| Formula | Symmetry | Method | Result |
|---|---|---|---|
| Hf₃Pd₂Cu | P4/mmm, no. 123 | ML-r2SCAN meta-GGA | sunlight absorbed by an opaque piece 35.3 % |
| NaCuHfSe₃ | Pnma, no. 62 | ML-r2SCAN meta-GGA | hole density of states mass 1.46 m_e |
| Nb₃Bi₂Te₅ | I4̄3m, no. 217 | ML-r2SCAN meta-GGA | elastic constant (C12) 41 GPa |
| CuCrZrS₄ | Imma, no. 74 | ML-HSE06 hybrid DFT | estimated least direct gap 0.87 eV |
| LiScNiSn | F4̄3m, no. 216 | ML-r2SCAN meta-GGA | estimated least direct gap with spin-orbit coupling 1.08 eV |
| ZnTe₂S₅ | P4₂/nbc, no. 133 | ML-r2SCAN+U | electron mass (along c) 0.77 m_e |
| CdMg₄O₅ | I4̄m2, no. 119 | ML-r2SCAN meta-GGA | largest clamped film e31f 0.93 C/m² |
| Rb₂CeTeSe₄ | P2/m, no. 10 | ML-r2SCAN+rVV10 | distance to the next valence band of its spin 0.307 eV |
| CaRhIrSi₂ | I4̄m2, no. 119 | ML-r2SCAN meta-GGA | elastic constant (C11) 285 GPa |
| CaHf5 | I4/mmm | ML-r2SCAN meta-GGA | interband ε2 (2 eV) 18.4 |
| Au₂MgSiSe₄ | I4̄2m, no. 121 | ML-r2SCAN meta-GGA | largest clamped film e31f 0.338 C/m² |
| C32H30Mg2N6S6 | P-1 | ML-r2SCAN+rVV10 shifted to the HSE06 gap | Abbe number 16.4 |